Estimates, from a fitted model

For each compound: ML-estimated band gap [eV]; ML-estimated formation enthalpy [eV atom⁻¹]
TlBiO₁.₉₆S₀.₀₄ is 2.15 -1.1
GdCu2Al5O11 is 2.85 -3.0
Ag2BaCl4 (I-4) is 4.20 -1.6
GdAl(AsO₄)₂ is 5.24 -2.5
Cl0.85I0.15Li is 7.59 -2.0
Cu₁.₆₄Tl₀.₄₁Mn₀.₉₈Sn₀.₉₉Se₄ is 1.16 -0.48
NiHg3(OCl2)2 is 2.52 -0.8
iron cobalt rhenium oxide (FeCoRe₃O₈) is 1.24 -1.6
strontium calcium titanium oxide (Sr₀.₉Ca₀.₁TiO₃) is 3.24 -3.5
Sr0.75Ba0.25ClI is 5.51 -2.5
BaGe₂Bi₂O₈ (C2/c, no. 15) is 3.42 -1.9
cesium tantalum copper selenide (Cs₂TaCuSe₄) is 2.35 -1.1
RbP₂I₃O₁₃ is 4.02 -1.2
Mg₂Sn₃Te₄S₂ is 0.92 -0.64
praseodymium zinc selenide (Pr₂ZnSe₄) (I-43d, no. 220) is 1.89 -1.8
Ba₅SrTe₇S₃ is 1.34 -1.6
GeCO₂ is 4.61 -1.1
aluminum titanium oxide (Al₀.₁₉Ti₀.₈₁O₂) is 3.27 -3.3
Cs₂WO₁.₃₂Cl₄.₆₈ is 1.28 -1.9
LiTaGaBiO₆ is 3.33 -2.3
Ag₂CoGeS₄ is 1.93 -0.40
zinc chromium arsenide (Zn₆CrAs₅) is 0.62 -0.27
Ca₂ZnGe₂S₆O is 3.46 -1.4
HMo₃O₈ is 1.19 -1.9